Surrogate-model predictions

[ML-r2SCAN+rVV10] Ruddlesden-Popper Ba₂ZrS₄ (001)/spinel Mg₂GeO₄ (110) junction: work of separation = 0.93 J/m²
[ML-r2SCAN+rVV10] cubic YP (100)/body-centered tetragonal In (101) junction: work of separation = 0.89 J/m²
[ML-r2SCAN+rVV10] orthorhombic LaRh (010)/cubic MgAg (110) junction: work of separation = 1.46 J/m²
[ML-r2SCAN+rVV10] cubic VH₂ (111)/tetragonal CdZnTe₂ (100) [zincblende (110)] junction (remark: this method failed a lab check: work of separation): work of separation = 0.58 J/m²
[ML-r2SCAN+rVV10] tetragonal Ta₅Si₃ (101)/hexagonal MoS₂ (0001) junction (remark: this method failed a lab check: work of separation): work of separation = 1.27 J/m²
[ML-r2SCAN+rVV10] cubic Pd₁₆S₇ (110)/cubic RbI (110) junction (remark: this method failed a lab check: work of separation): work of separation = 0.75 J/m²
[ML-r2SCAN+rVV10] tetragonal Cu₂HgSiTe₄ (001)/cubic ScN (100) junction: work of separation = 0.88 J/m²
[ML-r2SCAN+rVV10] hexagonal NiSb (101̄0)/tetragonal NbPd₃ (001) junction: work of separation = 2.69 J/m²